Sc6MnSn2S14 [P1] | ML-r2SCAN shifted to the HSE06 gap | onset of direct absorption at 10 per μm: 2.93 eV
Ti₂Si₃Mo₃Ru [#123] | ML-DFT (r2SCAN) | reflectance (450 nm): 54.6 %
MnCa₂O₃ [#12] | ML-r2SCAN+U and HSE06 | highest polar longitudinal frequency: 579 cm-1
Os₄MnCa₂B₃ [#115] | ML-DFT (r2SCAN) | Poisson ratio: 0.315
Ca2Ga3Co3B6O22 [R-3] | ML-DFT (r2SCAN) | net magnetic moment: 0.040 μB/atom
Cu₂GaAlSc₆Se₁₃ [#2] | ML-DD-r2SCANH with spin-orbit coupling | excess of the least direct gap over the band gap by DD-r2SCANH: 0.033 eV
RuPO4 [I-4] | ML-DFT (r2SCAN) | hole mass (in the ab plane): 5.9 m_e
Ba₂SbAsSe₃O₂ [#12] | ML-r2SCAN+rVV10 | electron density of states mass: 0.93 m_e